* cubic PbS(100) contacted by tetragonal Ni2B(110): ML-r²SCAN+rVV10 with HSE06 band edges (remark: this method failed a lab check) electron barrier -0.07 eV
* rock-salt KF(100) contacted by CaCu5-type YCo5(0001), lattice match 2: ML-r²SCAN+rVV10 with HSE06 band edges (remark: this method failed a lab check) electron barrier 2.29 eV
* Pm-3m ZrRh3(111) on Pnma MoO3(100): ML-r²SCAN+rVV10 with HSE06 band edges (remark: this method failed a lab check) electron barrier 0.20 eV
* hexagonal MoTe2(0001) contacted by cubic CoSi(100): ML-r²SCAN+rVV10 with HSE06 band edges (remark: this method failed a lab check) electron barrier 0.37 eV
* AlB3N4(010) [Cm] [wurtzite (11-20)] contacted by B2 HoMg(100): ML-r²SCAN+rVV10 with HSE06 band edges (remark: this method failed a lab check; 4f levels left out) electron barrier 2.76 eV
* orthorhombic RuGa2(001) contacted by monoclinic TaSb2(001), lattice match 2: ML-r²SCAN+rVV10 with HSE06 band edges (remark: this method failed a lab check) electron barrier 0.79 eV
* zinc-blende ZnTe(110) contacted by rhombohedral Y2C(0001): ML-r²SCAN+rVV10 with HSE06 band edges (remark: this method failed a lab check) electron barrier 0.66 eV
* trigonal BaMg2As2(10-11) contacted by rhombohedral Bi(0001): ML-r²SCAN+rVV10 with HSE06 band edges (remark: this method failed a lab check) electron barrier 1.10 eV
* rhombohedral LiNbO3(11-20) contacted by tetragonal Nb4O5(100): ML-r²SCAN+rVV10 with HSE06 band edges (remark: this method failed a lab check) electron barrier 0.83 eV
* rhombohedral LaCuO2(01-12) contacted by cubic HfN(100): ML-r²SCAN+rVV10 with HSE06 band edges (remark: this method failed a lab check) electron barrier 0.60 eV
* cubic KNiF3(100) contacted by α-Pt2Si(101): ML-r²SCAN+rVV10 with HSE06 band edges (remark: this method failed a lab check) electron barrier 3.36 eV
* hexagonal Si3N4(10-10) contacted by cubic ScAl3(100): ML-r²SCAN+rVV10 with HSE06 band edges (remark: this method failed a lab check) electron barrier 3.20 eV
* cubic GaAs(110) contacted by cubic TiW(110) [bcc (110)]: ML-r²SCAN+rVV10 with HSE06 band edges (remark: this method failed a lab check) electron barrier 0.41 eV
* orthorhombic Ca3GeO(100) contacted by cubic Pd3Sn(110), lattice match 2: ML-r²SCAN+rVV10 with HSE06 band edges (remark: this method failed a lab check) electron barrier 0.89 eV
* Fm-3m Au(111) on Im-3 IrP3(100): ML-r²SCAN+rVV10 with HSE06 band edges (remark: this method failed a lab check) electron barrier 1.07 eV
* P21/m ZrTe3(001) on Pmn21 Cu2MgSiSe4(110): ML-r²SCAN+rVV10 with HSE06 band edges (remark: this method failed a lab check) electron barrier 1.66 eV
* GaGdAs2(100) [P-4m2] [zincblende (110)] contacted by orthorhombic Cr3C2(001): ML-r²SCAN+rVV10 with HSE06 band edges (remark: this method failed a lab check; 4f levels left out) electron barrier 0.06 eV
* R-3m PtCoO2(01-12) on R3m BaTiO3(11-20): ML-r²SCAN+rVV10 with HSE06 band edges (remark: this method failed a lab check) electron barrier 0.53 eV
* cubic SrCl2(111) contacted by monoclinic Ni3Sn4(001): ML-r²SCAN+rVV10 with HSE06 band edges (remark: this method failed a lab check) electron barrier 2.69 eV
* 4H-CdBr2(0001) [4H polytype] contacted by cubic LaPb3(111): ML-r²SCAN+rVV10 with HSE06 band edges (remark: this method failed a lab check) electron barrier -0.05 eV
* c-BN(110) contacted by hexagonal Mg(0001): ML-r²SCAN+rVV10 with HSE06 band edges (remark: this method failed a lab check) electron barrier 2.51 eV
* monoclinic TaON(100) contacted by cubic LaNi2(111): ML-r²SCAN+rVV10 with HSE06 band edges (remark: this method failed a lab check) electron barrier 0.38 eV
* cubic SrSe(100) contacted by L21 Co2FeAl(100): ML-r²SCAN+rVV10 with HSE06 band edges (remark: this method failed a lab check) electron barrier 0.50 eV
* orthorhombic RuP2(101) contacted by C15 PrMg2(100): ML-r²SCAN+rVV10 with HSE06 band edges (remark: this method failed a lab check; 4f levels left out) electron barrier 0.51 eV